Properties predicted by machine learning for real and hypothetical materials (not simulated directly)

[ML-r2SCAN+rVV10 with HSE06 band edges] CdCl2 (0001)/InGaSb2 (100) [zincblende (110)] heterojunction: valence band lineup (film measured from the substrate) = -4.27 eV
[ML-r2SCAN+rVV10 with HSE06 band edges] LiCoO2 (0001)/AlN (10-10) heterojunction: valence band lineup (film measured from the substrate) = -0.22 eV
[ML-r2SCAN+rVV10 with HSE06 band edges] P212121 As2O5(110) on Pbca HfO2(010): valence band lineup (film measured from the substrate) = 0.16 eV
[ML-r2SCAN+rVV10 with HSE06 band edges] MgCN2 (01-12)/hexagonal MoS2 (0001) heterojunction: valence band lineup (film measured from the substrate) = -0.37 eV
[ML-r2SCAN+rVV10 with HSE06 band edges] KCl (110)/KNbO3 (010) heterojunction: valence band lineup (film measured from the substrate) = -0.52 eV
[ML-r2SCAN+rVV10 with HSE06 band edges] Pnma LaYO3(100) on P63/mmc MoSe2(0001): valence band lineup (film measured from the substrate) = -1.24 eV
[ML-r2SCAN+rVV10 with HSE06 band edges] LuTaO4 (010)/HfS3 (001) heterojunction: valence band lineup (film measured from the substrate) = -2.01 eV
[ML-r2SCAN+rVV10 with HSE06 band edges] Bi2Te2Se (0001)/zinc-blende BN (110) heterojunction, coincidence cell 2: valence band lineup (film measured from the substrate) = 2.56 eV
[ML-r2SCAN+rVV10 with HSE06 band edges] AgI (110)/Ba2TiO4 (10-1) heterojunction: valence band lineup (film measured from the substrate) = 1.33 eV
[ML-r2SCAN+rVV10 with HSE06 band edges] Ar (110)/BaMoO4 (001) heterojunction: valence band lineup (film measured from the substrate) = -3.16 eV
[ML-r2SCAN+rVV10 with HSE06 band edges] InSe (0001) [P6_3/mmc]/BaMoO4 (001) heterojunction: valence band lineup (film measured from the substrate) = 2.28 eV
[ML-r2SCAN+rVV10 with HSE06 band edges] Fdd2 Sr3P4(010) on Fd-3m MgRh2O4(110): valence band lineup (film measured from the substrate) = 1.10 eV
[ML-r2SCAN+rVV10 with HSE06 band edges] P-4m2 HgCdTe2(112) [zincblende (110)] on I41/a ZrGeO4(001): valence band lineup (film measured from the substrate) = 3.65 eV
[ML-r2SCAN+rVV10 with HSE06 band edges] R-3m CaCN2(01-12) on I4mm BaSrTi2O6(110) [perovskite (100)]: valence band lineup (film measured from the substrate) = 1.10 eV
[ML-r2SCAN+rVV10 with HSE06 band edges] NaCl (100)/BaSnO3 (100) heterojunction: valence band lineup (film measured from the substrate) = -0.43 eV
[ML-r2SCAN+rVV10 with HSE06 band edges] cubic HfO2 (110)/CdCaTi2O6 (110) [I4mm] [perovskite (100)] heterojunction: valence band lineup (film measured from the substrate) = 0.03 eV
[ML-r2SCAN+rVV10 with HSE06 band edges] NaCl (100)/AlAs (110) heterojunction: valence band lineup (film measured from the substrate) = -3.56 eV
[ML-r2SCAN+rVV10 with HSE06 band edges] Cu3PSe4 (010)/Li3TaO4 (001) heterojunction: valence band lineup (film measured from the substrate) = 2.76 eV
[ML-r2SCAN+rVV10 with HSE06 band edges] Pnma YAlO3(100) on F-43m LiZnP(110), fit 2: valence band lineup (film measured from the substrate) = -3.74 eV
[ML-r2SCAN+rVV10 with HSE06 band edges] AlInN2 (100) [wurtzite (11-20)]/Si (111) heterojunction: valence band lineup (film measured from the substrate) = -1.46 eV
[ML-r2SCAN+rVV10 with HSE06 band edges] PdS (110)/SrSi6N8 (110) heterojunction, coincidence cell 2: valence band lineup (film measured from the substrate) = 0.59 eV
[ML-r2SCAN+rVV10 with HSE06 band edges] Cmcm Sr2Ta2O7(010) on P-421m BaSe3(100): valence band lineup (film measured from the substrate) = -2.22 eV
[ML-r2SCAN+rVV10 with HSE06 band edges] KF (100)/t-ZrO2 (101) heterojunction: valence band lineup (film measured from the substrate) = -1.32 eV
[ML-r2SCAN+rVV10 with HSE06 band edges] CaCd2P2 (0001)/Si (100) heterojunction, coincidence cell 3: valence band lineup (film measured from the substrate) = -0.09 eV
[ML-r2SCAN+rVV10 with HSE06 band edges] P63/mmc MoSe2(0001) on Pbam Bi2Al4O9(001): valence band lineup (film measured from the substrate) = 0.68 eV
[ML-r2SCAN+rVV10 with HSE06 band edges] KTbS2 (10-14)/Sb2Se3 (101) heterojunction, coincidence cell 2 (remark: 4f levels left out): valence band lineup (film measured from the substrate) = -0.14 eV
[ML-r2SCAN+rVV10 with HSE06 band edges] MgF2 (100)/AgGaTe2 (101) heterojunction, coincidence cell 2: valence band lineup (film measured from the substrate) = -6.17 eV
[ML-r2SCAN+rVV10 with HSE06 band edges] RbAu (110)/AlP (110) heterojunction: valence band lineup (film measured from the substrate) = 0.88 eV
[ML-r2SCAN+rVV10 with HSE06 band edges] ZnSnP2 (100)/WS2 (0001) heterojunction: valence band lineup (film measured from the substrate) = -0.12 eV
[ML-r2SCAN+rVV10 with HSE06 band edges] Ar (111)/InGaP2 (112) [zincblende (110)] heterojunction: valence band lineup (film measured from the substrate) = -5.64 eV
[ML-r2SCAN+rVV10 with HSE06 band edges] LaCuOSe (101)/CaTiO3 (100) heterojunction: valence band lineup (film measured from the substrate) = 2.99 eV
[ML-r2SCAN+rVV10 with HSE06 band edges] F-43m SiGe(110) on Fm-3m MgS(100): valence band lineup (film measured from the substrate) = 2.25 eV